Estimates for ideal, clean interfaces

* P4_12_12 Ti5Si4(100)/I4_1md NbP(101) interface: ML-r2SCAN+rVV10 work per unit area to separate the interface into two free surfaces 3.9 J m⁻²
* AgMg(110)–W-terminated W2B(001) interface: ML-r2SCAN+rVV10 (remark: this method has passed no lab check, and failed one on pairs that react) reversible work per unit area to separate the interface into two free surfaces 3.3 J m⁻²
* Pm-3m YbHg(110)/Pnma CaTiO3(100) interface: ML-r2SCAN+rVV10 (remark: this method failed a lab check: work of separation) work per unit area to separate the interface into two free surfaces 1.9 J m⁻²
* La(001)–B-terminated Mo2B(001) interface: ML-r2SCAN+rVV10 (remark: this method has passed no lab check, and failed one on pairs that react) reversible work per unit area to separate the interface into two free surfaces 2.9 J m⁻²
* F-43m LiZnP(110)/R-3c AlF3(10-14) interface: ML-r2SCAN+rVV10 work per unit area to separate the interface into two free surfaces 0.9 J m⁻²
* P4_12_12 Ti5Si4(101)/Fm-3m Rh(110) interface: ML-r2SCAN+rVV10 work per unit area to separate the interface into two free surfaces 5.5 J m⁻²
* P-4m2 AlInP2(100) [zincblende (110)]/Pnma SrHfO3(001) interface: ML-r2SCAN+rVV10 work per unit area to separate the interface into two free surfaces 1.9 J m⁻²
* P-3m1 CaZn2As2(0001) on Fm-3m BaTe(100): ML-r2SCAN+rVV10 work per unit area to separate the interface into two free surfaces 0.6 J m⁻²
* P6_3/mmc Os(0001)/Aea2 Si2CN4(100) interface: ML-r2SCAN+rVV10 (remark: this method failed a lab check: work of separation) work per unit area to separate the interface into two free surfaces 2.2 J m⁻²
* Ce(111)–Ti-terminated Ti3SiC2(0001) interface: ML-r2SCAN+rVV10 (remark: this method has passed no lab check, and failed one on pairs that react) reversible work per unit area to separate the interface into two free surfaces 2.9 J m⁻²
* Fd-3m YNi2(110) on Cmc21 MoP2(010): ML-r2SCAN+rVV10 work per unit area to separate the interface into two free surfaces 3.2 J m⁻²
* P-3m1 SrMg2N2(0001) on P-3m1 MgCl2(0001): ML-r2SCAN+rVV10 work per unit area to separate the interface into two free surfaces 0.4 J m⁻²
* Cmcm TaB(010) on Fd-3m SrPd2(111): ML-r2SCAN+rVV10 work per unit area to separate the interface into two free surfaces 2.7 J m⁻²
* Pnma Sb2Se3(101)/F-43m SiGe(110) interface: ML-r2SCAN+rVV10 work per unit area to separate the interface into two free surfaces 0.8 J m⁻²
* P-6m2 MoP(0001) on Im-3m Nb(100): ML-r2SCAN+rVV10 work per unit area to separate the interface into two free surfaces 4.9 J m⁻²
* CuPd(110) on RuB2(210) (ruthenium diboride structure): ML-r2SCAN+rVV10 (remark: this method has passed no lab check, and failed one on pairs that react) reversible work per unit area to separate the interface into two free surfaces 3.4 J m⁻²
* Fm-3m Ir(100)/R-3m BaNiF6(10-10) interface: ML-r2SCAN+rVV10 (remark: this method failed a lab check: work of separation) work per unit area to separate the interface into two free surfaces 1.2 J m⁻²
* Fm-3m PbS(100)/Ibam Ba2ZnAs2(010) interface: ML-r2SCAN+rVV10 work per unit area to separate the interface into two free surfaces 0.8 J m⁻²
* Immm Sr2PdO3(001)/R-3m NaHoS2(0001) interface: ML-r2SCAN+rVV10 work per unit area to separate the interface into two free surfaces 0.8 J m⁻²
* I4/mcm Ta2Ni(110) on P63/mmc Li3P(0001): ML-r2SCAN+rVV10 (remark: this method failed a lab check: work of separation) work per unit area to separate the interface into two free surfaces 2.1 J m⁻²
* F-43m SiGe(110)/Fm-3m K2SnCl6(110) interface: ML-r2SCAN+rVV10 work per unit area to separate the interface into two free surfaces 0.7 J m⁻²
* Cmcm CaAg(001)/P-4m2 HgCdTe2(100) [zincblende (110)] interface: ML-r2SCAN+rVV10 (remark: this method failed a lab check: work of separation) work per unit area to separate the interface into two free surfaces 1.6 J m⁻²
* P6_3/mmc Ti2InN(10-10)/Fm-3m Pd(100) interface: ML-r2SCAN+rVV10 work per unit area to separate the interface into two free surfaces 2.9 J m⁻²
* C2/m TaAs2(20-1)/Pnma TiSi(001) interface: ML-r2SCAN+rVV10 work per unit area to separate the interface into two free surfaces 2 J m⁻²